Estimated by a model fitted to DFT

| Crystal | Method | Remark | Result |
|---|---|---|---|
| rutile RuO2(110)/tetragonal MnIr(101) interface | ML-estimated r²SCAN+rVV10 | - | work of separation (WoS) 2.98 J/m² |
| hexagonal LiPd(0001)/hexagonal WN(10-10) interface | ML-estimated r²SCAN+rVV10 | - | work of separation (WoS) 2.71 J/m² |
| AlB2-type YSi2(11-20)/cubic GaAs(111)B interface | ML-estimated r²SCAN+rVV10 | this method failed a lab check: work of separation | work of separation (WoS) 1.44 J/m² |
| tetragonal Nb4O5(100)/cubic CeO2(110) interface | ML-estimated r²SCAN+rVV10 | this method failed a lab check: work of separation | work of separation (WoS) 2.71 J/m² |
| orthorhombic NiGe(001)/orthorhombic Ti9Se2(100) interface | ML-estimated r²SCAN+rVV10 | - | work of separation (WoS) 4.09 J/m² |
| I41/amd HfSiO4(101) on Fm-3m K2O(110) | ML-estimated r²SCAN+rVV10 | - | work of separation (WoS) 2.47 J/m² |
| V(110) on NbC(001) (rock salt structure) | ML-estimated r²SCAN+rVV10 | this method has passed no lab check, and failed one on pairs that react | interfacial cleavage energy 4.36 J/m² |
| I4/mmm TiAl3(101) on I4/mmm Na2HgO2(110) | ML-estimated r²SCAN+rVV10 | this method failed a lab check: work of separation | work of separation (WoS) 3.22 J/m² |
| Fd-3m C(110) on P-43n Ag3PO4(110) | ML-estimated r²SCAN+rVV10 | - | work of separation (WoS) 2.6 J/m² |
| tetragonal TiAl(101)/rhombohedral B(10-11) interface | ML-estimated r²SCAN+rVV10 | this method failed a lab check: work of separation | work of separation (WoS) 4.05 J/m² |
| tetragonal BaAu2O4(100)/wurtz-stannite Cu2HgSiS4(110) interface | ML-estimated r²SCAN+rVV10 | - | work of separation (WoS) 1.33 J/m² |
| L12 NbIr3(100)/orthorhombic ScGe2(010) interface | ML-estimated r²SCAN+rVV10 | - | work of separation (WoS) 5.72 J/m² |
| P63/mmc Nb4AlC3(0001) on Fd-3m NdPt2(111) | ML-estimated r²SCAN+rVV10 | - | work of separation (WoS) 3.85 J/m² |
| Nb(110) on TeO2(101) (paratellurite structure) | ML-estimated r²SCAN+rVV10 | this method failed a lab check: a work of adhesion's change between two substrates | interfacial cleavage energy 3.51 J/m² |
| fcc Rh(100)/orthorhombic BaAg2(112) interface | ML-estimated r²SCAN+rVV10 | - | work of separation (WoS) 2.85 J/m² |
| C40 TaGe2(0001)/tetragonal PdHg(110) interface | ML-estimated r²SCAN+rVV10 | - | work of separation (WoS) 2.37 J/m² |
| Fm-3m HfB12(110) on Pm-3m YbHg(100) | ML-estimated r²SCAN+rVV10 | - | work of separation (WoS) 3.32 J/m² |
| hexagonal Mg(0001)/fcc Pt(110) interface | ML-estimated r²SCAN+rVV10 | - | work of separation (WoS) 4.28 J/m² |
| Rh(111) deposited on Ta-terminated TaN(10−11) (tungsten carbide type) | ML-estimated r²SCAN+rVV10 | this method has passed no lab check, and failed one on pairs that react | interfacial cleavage energy 5.15 J/m² |
| CsCl-type HoHg(100)/rhombohedral PdCoO2(0001) interface | ML-estimated r²SCAN+rVV10 | - | work of separation (WoS) 5.52 J/m² |
| tetragonal WSi2(101)/bcc Li(111) interface | ML-estimated r²SCAN+rVV10 | - | work of separation (WoS) 2.48 J/m² |
| cubic PdCu3(110)/cubic LuRh2(110) interface | ML-estimated r²SCAN+rVV10 | - | work of separation (WoS) 4.11 J/m² |
| bcc Ta(110)/rhombohedral TlSbTe2(0001) interface | ML-estimated r²SCAN+rVV10 | this method failed a lab check: work of separation | work of separation (WoS) 1.7 J/m² |
| hexagonal Hf2S(0001)/tetragonal ZrH2(101) interface | ML-estimated r²SCAN+rVV10 | - | work of separation (WoS) 3.26 J/m² |